Machine-learning estimates, not calculations

a film of PaIr3(111) [Pm-3m] on Ti2AlN(0001) [P6_3/mmc] was studied in ML-predicted r2SCAN+rVV10, where its ideal work of separation (W_sep) equals 5.82 J/m^2.
a film of iron platinum (100) [P4/mmm] on cadmium selenide (11-20) [P6_3mc] was studied in ML-predicted r2SCAN+rVV10 (remark: this method failed a lab check: work of separation), where its ideal work of separation (W_sep) equals 1.21 J/m^2.
Within ML-predicted r2SCAN+rVV10, a film of Ni3Ge(100) [Pm-3m] on LuRh2(110) [Fd-3m] is found to have an ideal work of separation (W_sep) of 4.31 J/m^2.
Within ML-predicted r2SCAN+rVV10, Fm-3m LaBi(100) on P-3m1 SrMg2Bi2(10-11) (remark: this method failed a lab check: work of separation) is found to have an ideal work of separation (W_sep) of 0.85 J/m^2.
a film of zirconium diboride (10-11) [P6/mmm] on calcium titanate (100) [Pnma] was studied in ML-predicted r2SCAN+rVV10 (remark: this method failed a lab check: work of separation), where its ideal work of separation (W_sep) equals 1.63 J/m^2.
a film of tungsten(110) [Pm-3n] on Y3TaO7(100) [C222_1] was studied in ML-predicted r2SCAN+rVV10 (remark: this method failed a lab check: work of separation), where its ideal work of separation (W_sep) equals 2.53 J/m^2.
Within ML-predicted r2SCAN+rVV10, P63/mmc RhTe(10-11) on P-6m2 MoP(10-11) is found to have an ideal work of separation (W_sep) of 2.62 J/m^2.
a film of calcium hydride chloride (001) [P4/nmm] on cadmium telluride (110) [F-43m] was studied in ML-predicted r2SCAN+rVV10, where its ideal work of separation (W_sep) equals 0.19 J/m^2.
P-6m2 WC(10-10) on Cmcm TaB(010) was studied in ML-predicted r2SCAN+rVV10, where its ideal work of separation (W_sep) equals 5.67 J/m^2.
Within ML-predicted r2SCAN+rVV10, a film of nickel(111) [Fm-3m] on holmium arsenide (100) [Fm-3m] is found to have an ideal work of separation (W_sep) of 2.43 J/m^2.
a film of FeAl3Si2(110) [Pbcn] on tellurium trioxide (0001) [R-3c] was studied in ML-predicted r2SCAN+rVV10 (remark: this method failed a lab check: work of separation), where its ideal work of separation (W_sep) equals 5.51 J/m^2.
a film of Zr5Al3C(0001) [P6_3/mcm] on niobium(110) [Im-3m] was studied in ML-predicted r2SCAN+rVV10, where its ideal work of separation (W_sep) equals 3.85 J/m^2.
Within ML-predicted r2SCAN+rVV10, a film of Ti3AlC(100) [Pm-3m] on RbErO2(0001) [R-3m] (remark: this method failed a lab check: work of separation) is found to have an ideal work of separation (W_sep) of 0.3 J/m^2.
Within ML-predicted r2SCAN+rVV10, a film of trinickel diselenide (01-12) [R32] on copper(110) [Fm-3m] is found to have an ideal work of separation (W_sep) of 1.36 J/m^2.
Within ML-predicted r2SCAN+rVV10, a film of NdGa2(10-12) [P6/mmm] on iron monosilicide (100) [P2_13] (remark: this method failed a lab check: work of separation) is found to have an ideal work of separation (W_sep) of 3.24 J/m^2.
a film of ditungsten carbide (010) [Pbcn] on MnIr(112) [P4/mmm] was studied in ML-predicted r2SCAN+rVV10, where its ideal work of separation (W_sep) equals 4.49 J/m^2.
a film of yttrium dodecaboride (111) [Fm-3m] on silver chloride (100) [Fm-3m] was studied in ML-predicted r2SCAN+rVV10 (remark: this method failed a lab check: work of separation), where its ideal work of separation (W_sep) equals 1.2 J/m^2.
Within ML-predicted r2SCAN+rVV10, P6/mmm TiB2(10-11) on I41/amd Mo2N(100) is found to have an ideal work of separation (W_sep) of 3.65 J/m^2.
a film of zirconium monotelluride (11-20) [P-6m2] on zinc oxide (0001)A [P6_3mc] was studied in ML-predicted r2SCAN+rVV10 (remark: this method failed a lab check: work of separation), where its ideal work of separation (W_sep) equals 2.8 J/m^2.
P4/mmm MnIr(112) on Pnma BaCu2Se2(001) was studied in ML-predicted r2SCAN+rVV10 (remark: this method failed a lab check: work of separation), where its ideal work of separation (W_sep) equals 2.51 J/m^2.
Within ML-predicted r2SCAN+rVV10, Fm-3m DyH2(111) on R-3m KSmS2(10-11) (remark: this method failed a lab check: work of separation) is found to have an ideal work of separation (W_sep) of 0.77 J/m^2.
a film of actinium(111) [Fm-3m] on CoGa(110) [Pm-3m] was studied in ML-predicted r2SCAN+rVV10, where its ideal work of separation (W_sep) equals 2.53 J/m^2.
Pm-3m Sr3BiN(110) on Fm-3m GeTe(110) was studied in ML-predicted r2SCAN+rVV10, where its ideal work of separation (W_sep) equals 0.83 J/m^2.
Within ML-predicted r2SCAN+rVV10, a film of Ca4As2O(001) [I4/mmm] on boron nitride (0001) [P6_3/mmc] is found to have an ideal work of separation (W_sep) of 0.28 J/m^2.
Within ML-predicted r2SCAN+rVV10, the cobalt disilicide (110)–cerium(111) interface (remark: this method has passed no lab check, and failed one on pairs that react) is found to have a separation work of 3.51 J/m^2.
a film of copper indium diselenide (101) [I-42d] on RbLuO2(0001) [R-3m] was studied in ML-predicted r2SCAN+rVV10, where its ideal work of separation (W_sep) equals 0.4 J/m^2.
a film of Ru5Si3(010) [Pbam] on lithium telluride (111) [Fm-3m] was studied in ML-predicted r2SCAN+rVV10 (remark: this method failed a lab check: work of separation), where its ideal work of separation (W_sep) equals 1.27 J/m^2.
a film of CuAl(001) [C2/m] on silicon disulfide (010) [Ibam] was studied in ML-predicted r2SCAN+rVV10 (remark: this method failed a lab check: work of separation), where its ideal work of separation (W_sep) equals 0.56 J/m^2.
Within ML-predicted r2SCAN+rVV10, P-3m1 PdTe2(0001) on Fm-3m CaSe(100) (remark: this method failed a lab check: work of separation) is found to have an ideal work of separation (W_sep) of 0.38 J/m^2.
Within ML-predicted r2SCAN+rVV10, a film of zirconium diboride (11-20) [P6/mmm] on TbHg(100) [Pm-3m] is found to have an ideal work of separation (W_sep) of 3.31 J/m^2.
the dimolybdenum carbide (110)–calcium(111) interface was studied in ML-predicted r2SCAN+rVV10 (remark: this method has passed no lab check, and failed one on pairs that react), where its separation work equals 2.48 J/m^2.
a film of niobium ditelluride (20-1) [C2/m] on V2MoO8(010) [Cmm2] was studied in ML-predicted r2SCAN+rVV10 (remark: this method failed a lab check: work of separation), where its ideal work of separation (W_sep) equals 0.4 J/m^2.